Machine-learning estimates for materials that may not exist (not calculations).

crystal & symmetry & functional & remark & result \\
\hline
Ca0.5Pb0.5ZrO3/Ba0.5Sr0.5Zr0.25Ti0.75O3 on Ca0.5Pb0.5Zr0.5Sn0.5O3(001) & - & an ML model of a dielectric-dependent hybrid with spin–orbit coupling & this method failed a lab check & electron barrier from the first layer into the second -1.82 eV \\
SeC2 & I4/mmm & ML-r2SCAN, quasi-harmonic to first order & - & mean linear thermal expansion at 300 K by r2SCAN 16.5 10⁻⁶/K \\